{"formula": "a-HfO2 covered by crystalline Ti3MoC4", "xc": "ML-r²SCAN", "remark": "a learned potential made the glass; this method failed a lab check", "effective work function [eV]": 4.34}
{"formula": "film of ZnGa2O4(100) (Fd-3m) on InS(100) (Pnnm)", "xc": "ML-r²SCAN+rVV10 with HSE06 band edges", "valence offset (film less substrate) [eV]": -2.31}
{"formula": "NiCuGa", "sg": "Cm, #8", "xc": "ML-r²SCAN", "shear modulus [GPa]": 52}
{"formula": "GaAsSb (18.75% Sb)–In0.1875Al0.375Ga0.4375As heterointerface grown on AlAs0.875Sb0.125(001)", "xc": "ML-HSE06 with spin–orbit coupling", "remark": "this method failed a lab check", "hole barrier from the first layer into the second [eV]": 0.41}